Machine-learning estimates, not calculations

We ran ML-predicted HSE06 on B substituting for Ge next to a Ga_Ge substitution in rutile GeO2 and found that its binding energy (positive if they attract) (B_Ge(0) + Ga_Ge(-1) → B_Ge–Ga_Ge(-1)) is 0.27 eV. When a single B atom replacing Al and substitutional Zn on the Al site on neighbouring sites in θ-Al2O3 is calculated with ML-HSE06 (remark: shallow levels aren't counted), the +1/0 level, VBM-referenced is 0.49 eV. When Sr at a Hf site next to Ti substituting for Hf in HfZrO4 in Pc (an ordered alloy) is calculated with ML-HSE06, the binding energy (positive if they attract) (Sr_Hf(-2) + Ti_Hf(-2) → Sr_Hf–Ti_Hf(-4)) is -0.52 eV. We ran ML-estimated HSE06 on the 1NN complex of one W atom in place of a host Al atom with interstitial Cr in wurtzite AlN in P63mc (remark: shallow levels aren't counted) and found that its transition level above valence band (+3/+2) is 1.75 eV. We ran ML-HSE06 on La on Hf's site next to interstitial N in monoclinic HfO2 and found that its binding energy (positive if they attract) (La_Hf(-1) + N_i(+3) → La_Hf–N_i(+2)) is 1.22 eV. We ran surrogate HSE06 on interstitial Be next to interstitial Cu in monoclinic ZrO2 in P21/c and found that its fixed-charge binding energy (q = +3) is -0.03 eV. We ran surrogate HSE06 on the Ga_Zn-Zn_i complex in wurtzite ZnO and found that its binding energy (positive if they attract) (Fermi level at the valence band's top) is -1.06 eV. We ran estimated HSE06 on substitutional nitrogen on the oxygen sublattice beside aluminum replacing a gallium atom in β-Ga2O3 in C2/m (remark: shallow levels aren't counted) and found that its (0/-1) level measured from the valence band maximum is 2.51 eV. When interstitially diffusing Al [+3] in MoS2 (bulk 2H) is calculated with ML-r2SCAN, the hopping barrier for long-range diffusion is 1.25 eV. We ran ML-predicted HSE06 on S(As) diffusing via V(As) [0] in zinc-blende GaAs and found that its migration barrier is 2.56 eV. We ran estimated HSE06 on the nearest-neighbour configuration of the Al-on-Si substitution and interstitial C in hafnon (HfSiO4) (remark: shallow levels aren't counted) and found that its E(0/-1) − E_VBM is 4.01 eV. When one Zr atom in place of a host Sc atom immediately neighbouring C substituting for O in cubic Sc2O3 in Ia-3 is calculated with ML-estimated HSE06 (remark: shallow levels aren't counted), the transition level above valence band (+3/+2) is 2.61 eV. When diffusing Pd interstitials with charge +1 in SiGe, ordered as zinc blende (the real alloy is random) is calculated with surrogate HSE06, the rate-limiting migration barrier is 0.33 eV. When a single As atom replacing B next to one Hf atom in place of a host B atom in h-BN in P63/mmc is calculated with ML-predicted HSE06, the E_B (neutral) is 1.04 eV. We ran estimated HSE06 on the first-neighbour pair formed by B on the C sublattice and the Cu interstitial in 4H-SiC and found that its Fermi-level-dependent binding energy at the valence band's top is 0.76 eV. When W on Sr's site next to interstitial K in tetragonal SrTiO3 is calculated with ML-HSE06 (remark: shallow levels aren't counted), the thermodynamic +1/0 level above the valence band is 3.28 eV. When the +1 state of Cr atom at an interstitial site in Si (diamond-cubic) is calculated with ML-estimated r2SCAN, the migration barrier is 0.8 eV. When Ta_Ge with a neighbouring V_Ge, q = -1 in Ge (diamond-cubic) is calculated with estimated r2SCAN, the hopping barrier for long-range diffusion is 1.69 eV. When the Au interstitial carrying total charge 0 in wurtzite BeO is calculated with estimated r2SCAN, the activation energy for migration is 0.9 eV. We ran ML-HSE06 on Ti at a site normally held by Cu and a single W atom replacing Cu on neighbouring sites in Cu2O in Pn-3m and found that its binding energy of the pair in charge state +1 is 0.14 eV. We ran estimated HSE06 on Ag substituting for Sn next to Y replacing a Sn atom in tetragonal SnO and found that its neutral binding energy is 0.77 eV. We ran ML-predicted HSE06 on Si on the Al sublattice adjacent to Fe occupying one La site in rhombohedral LaAlO3 (remark: shallow levels aren't counted) and found that its ε(+1/0) − E_V is 2.46 eV. When interstitial Cu next to interstitial K in α-quartz SiO2 is calculated with surrogate HSE06, the neutral binding energy is 4.17 eV. We ran ML-HSE06 on Ga on Zn's site next to Sr on Zn's site in InGaZnO4 in P2/m (an ordered alloy) and found that its binding energy for all-neutral constituents is 0.07 eV. We ran ML-estimated HSE06 on the first-neighbour pair formed by a single F interstitial and the Zn monovacancy in zinc-blende ZnSe in F-43m and found that its binding energy of the -3 complex is -0.81 eV. When an interstitial Cr atom in the first coordination shell of an extra C atom between lattice sites in wurtzite GaN is calculated with surrogate HSE06, the equilibrium binding energy at the valence band's top is -1.71 eV. When the nearest-neighbour configuration of Lu on the C sublattice and the Be-on-C substitution in C in Fd-3m is calculated with ML-HSE06, the charge-conserving binding energy for Be_C(-1) + Lu_C(+1) → Be_C–Lu_C(0) is 5.8 eV. When a complex of molybdenum substituting for silicon and a carbon interstitial in sinoite (Si2N2O) is calculated with ML-estimated HSE06, the charge-conserving binding energy for Mo_Si(-1) + C_i(-2) → Mo_Si–C_i(-3) is -0.23 eV. When the nearest-neighbour pair of Te substituting for N and Mg occupying one Si site in beta-Si3N4 is calculated with ML-predicted HSE06, the binding energy (positive if they attract) (Mg_Si(0) + Te_N(+2) → Mg_Si–Te_N(+2)) is 4.1 eV.